These calculated values have been blurred a little, so none is exact.

Note that the approximate r2SCAN unrelaxed work of separation for the crystalline Cu/amorphous Al2O3 interface, interfacial oxygen 2 nm⁻² (remark: a learned potential made the glass) is 1.62 J/m².
For a H_i-C_Si pair in quartz (silica) (P3221), the approximate HSE06 binding energy (positive if they attract) (between neutral defects) is about 2.21 eV.
This section concerns vacancy-mediated scandium diffusion on the gallium sublattice in zincblende gallium arsenide (F-43m, q = -3), whose migration barrier (in all three dimensions) in approximate r2SCAN is about 2.48 eV.
Method: approximate HSE06; property: binding energy (positive if they attract) (between neutral defects); structure: a C_Si-B_Si pair in diamond cubic silicon; value: -1.10 eV.
For sample 13 of Si0.5Ge0.5 contacted by amorphous Ti0.50(Si,Ge)0.50 with the Si atom at site 2 of plane 4 (adjacent to 2 Ge and 2 Si) replaced by Se, approximate r2SCAN (VASP, relaxed) gives the segregation energy from the bulk as -1.27 eV.
For nickel containing dissolved bromine at 500 kelvin, we find the approximate r2SCAN free energy of segregation to grain boundaries to be about -1.18 eV.
Density functional theory with approximate r2SCAN puts the binding energy (positive if they attract) (Ga_As(-2) + Si_As(-1) → Ga_As–Si_As(-3)) for a Si_As-Ga_As pair in zincblende gallium arsenide at about -0.48 eV.
